Surrogate-model predictions

monoclinic HfO2, first-neighbour pair formed by a single Mn interstitial and the O vacancy by surrogate HSE06 (remark: shallow levels aren't counted) -> -1/-2 ionization level above the VBM 5.35 eV